PdCu3Zn2 in P4/mmm
functional: ML-r2SCAN
G-modulus: 45.4 GPa

RbTlTe in Pnma, (112) surface
functional: ML-r2SCAN
surface energy: 0.19 J m⁻²

triclinic Hg2Fe3O8 in P-1
functional: ML-r2SCAN+U and HSE06
ε(0): 16.9

monoclinic La2MgNiO6 in Cm
functional: ML-r2SCAN, quasi-harmonic to first order
average linear CTE at 300 K (r2SCAN): 9.2 ppm/°C

Ba2CuInS4 in P21
functional: ML-r2SCAN
estimated electronic band gap: 1.68 eV

1L-MoSi2N4 in contact with NiSi2(111)
functional: ML-r2SCAN+rVV10
unrelaxed work of separation W_sep: 0.31 J m⁻²

triclinic BaNaB15C4 in P-1
functional: ML-r2SCAN, without spin-orbit coupling, over all directions
effective mass of electrons: 0.59 m_e

CdAl2Cl8 in Pc
functional: ML-HSE06
estimated electronic band gap: 5.55 eV

tetragonal ScTaRu in I4/mmm, interchange of one Ta atom and one Ru atom, charge: 0
functional: ML-r2SCAN
formation energy of a pair of neighbouring anti-site defects: 1.37 eV

rhombohedral V4Co3Mo in R-3
functional: ML-PBEsol + SOC
electrical resistivity at 300 K: 74 μΩ cm

orthorhombic RbScSiO4 in Pnma, neutral O vacancy (V_{O}), O-rich
functional: ML-r2SCAN
defect formation energy: 6.04 eV

Be2Fe on Ge(111)
functional: ML-r2SCAN with HSE06 band edges
remark: this method failed a lab check
barrier height ΦBn: 0.57 eV

monoclinic Li2MnCrO4 in C2/m
functional: ML-r2SCAN
effective mass of electrons: 2.67 m_e

cubic HgFeYS4 in F-43m
functional: ML-r2SCAN+U
G-modulus: 18.1 GPa

tetragonal Sr2Ca2Zr3TiO12 in P4/mmm
functional: ML-HSE06 with spin-orbit coupling where it matters, over all directions
effective mass of electrons: 0.72 m_e

tetragonal Rb2HfICl5 in I4mm
functional: ML-r2SCAN+rVV10
effective mass of electrons: 1.88 m_e

P63/mmc WB2(0001) on Pn-3m Cu2O(111)
functional: ML-r2SCAN+rVV10 with HSE06 band edges
remark: this method failed a lab check
barrier height ΦBn: 0.81 eV

CaTiO3(100)–Tl(0001) interface
functional: ML-r2SCAN+rVV10 with HSE06 band edges
barrier height ΦBn: 0.19 eV

tetragonal MgGa2As2O7 in P4/mmm, (115) face, from the bulk band edges
functional: ML-r2SCAN
VBM depth below vacuum: 6.82 eV

LaTiAl16Cr in P4/nmm
functional: ML-r2SCAN
estimated electronic band gap: 0.00 eV

triclinic C20H12N4NaP8 in P-1
functional: ML-r2SCAN+rVV10
free-carrier plasma frequency: 0.85 eV

a-Ta0.7In0.3O2.2 on top of GaN
functional: ML-r2SCAN with hybrid band edges
remark: a learned potential made the glass; this method failed a lab check
conduction band offset (CBO, the insulator minus the semiconductor): 0.92 eV

Sr5B2Sb3F25 in Pbcm, Sr and Sb on each other's sites, charge: 0
functional: ML-r2SCAN
formation energy of a pair of neighbouring anti-site defects: 1.05 eV

triclinic BiFe7(PO4)8 in P1
functional: ML-r2SCAN+U and HSE06
ε(0): 5.58

CuNbO3(110) on a Nb2O5(001) substrate
functional: ML-r2SCAN+rVV10
remark: this method failed a lab check
W_sep: 1.21 J m⁻²

amorphous HfO2-In2O3-ZnO-GeO2 (molar ratio 46.5:16.3:19.8:17.4)
functional: ML-r2SCAN
remark: a learned potential made the glass
εs: 15.9

orthorhombic Y2HfVN5 in I222
functional: ML-r2SCAN
effective mass of a hole (m*h): 0.83 m_e

Ag(In) alloy at 550 K
functional: ML-r2SCAN
GB segregation free energy: -0.13 eV

monoclinic Ga2SiTe in C2, Te antisite on the Ga site (Te_{Ga}), in the growth that favours it most
functional: ML-r2SCAN+rVV10 with HSE06 band edges
remark: further charges may be stable
midgap formation energy: 2.28 eV

amorphous SiO2-TiO2-MgO (molar ratio 42:29:29)
functional: ML-r2SCAN+rVV10
remark: a learned potential made the glass
gravimetric density: 2.99 g/cm^3

tetragonal MgGa2SiN4 in I-42m, Li substitutional on Mg (Li_{Mg})
functional: ML-HSE06
remark: further charges may be stable
(+/0) CTL above the VBM: 0.16 eV

Cs2Mg3Te4 in Ibam, Te migration by the vacancy mechanism, charge: 2, path: the easiest
functional: ML-HSE06 on a learned potential's paths
diffusion energy barrier: 0.99 eV